Estimates, from a fitted model

# ML-estimated volume per atom [Å³]
HgH₄Sn₄(OCl)₂ | 19.3
NdCo₃(BO₃)₄ | 9.6
Ag₃Na₃N₂ | 17.8
GdNi₂Er₂ (I4/mmm) | 22
LiNdMnO₄ | 10.9
Ba₁₃La₈Zn₄Pt₄O₃₇ | 15.6
Ge3TeH8Br4N2O2 | 17.5
RbScSe₂ | 27
Rb4Hf3Se14 (C2/c) | 30
Ba₃SiNiRh₆ | 20
TaMnSb2 | 21
SmPd2Ge | 18.5
Rb₂SnS₃ | 32
B₀.₈Te₀.₂ | 11.9
Sr₃LiAsO₆ | 13.7
Zr₃GaCl₃ | 22
Ba2Er3Sc7O17 | 13.0
CeBr₂O₆F₂ (Pna2₁) | 15.4
NaCu3S2O9Cl | 12.7
CSbNF₆O₃ | 14.3
Hf₂Dy₂S₇ | 21
RbTiCl₃ | 26
Ba₃GdNb₂O₉ | 15.0
HfAl6Ge2O9 | 12.5